Machine-learning estimates, not calculations

N on O's site next to S on O's site in α-quartz GeO2 (P3121) was studied in surrogate HSE06, where its charge-conserving binding energy for N_O(+1) + S_O(+1) → N_O–S_O(+2) equals 1.79 eV.

Within surrogate HSE06, S on O's site next to interstitial Cr in beta-Ga2O3 (C2/m) is found to have a pair binding energy at total charge +3 of -0.01 eV.